Neural-network predictions for possibly hypothetical materials (not calculations):

Crystal & Method & Schottky barrier to the conduction band [eV] \\
\hline
CuZn(110) on top of WO$_{3}$(001) & ML-r²SCAN+rVV10 with HSE06 band edges & 0.22 \\
Rh(001) on LiYF4(112) (scheelite structure) & ML-r²SCAN+rVV10 with HSE06 band edges & 4.52 \\
Pt$_{3}$Sn(111) on top of Ta$_{2}$O$_{5}$(111) & ML-r²SCAN+rVV10 with HSE06 band edges & 1.54 \\
Pd(111) on top of tetragonal zirconia-type HfO$_{2}$(001) & ML-r²SCAN+rVV10 with HSE06 band edges & 2.37 \\